Values estimated by a neural network for materials that may not exist

With ML-r2SCAN+rVV10, we obtain for BiOBr(001) deposited on BaSrTi2O6(110) [perovskite (100)] an interface dipole (ID) of -0.66 eV.
Calculations on F-43m TaRuSb(110) on P212121 BaSiO3(001) with ML-r2SCAN+rVV10 yield an interface dipole (ID) of 2.82 eV.